Neural-network predictions for possibly hypothetical materials (not simulated directly).

When a dilute Ag solute in Rh (Fm-3m) is calculated with ML-r²SCAN, the ΔH_sol (elemental solute reference) is 1.13 eV.